| crystal | space group | theory | unscreened plasma frequency [eV] |
|---|---|---|---|
| Ti16V4Pt3Au | Cm | ML-r2SCAN+rVV10 | 1.75 |
| MgYZn<sub>2</sub> | P4/mmm | ML-r²SCAN | 5.30 |